Predictions of a model fitted to DFT for real and hypothetical materials (not first-principles results):

AgZrPt [P-62m, #189] was studied in ML-r2SCAN, where its stiffness matrix element C44 equals 54 GPa.